These calculated values have been blurred a little, so none is exact

| Formula | Symmetry | System | Theory | Remark | Acceptor ionization energy (0/1-) [eV] |
|---|---|---|---|---|---|
| monoclinic HfO2 | P21/c | Sn on Hf's site next to interstitial F | approximate HSE06 | Sn_Hf–F_i can rearrange into a lower defect | 1.14 |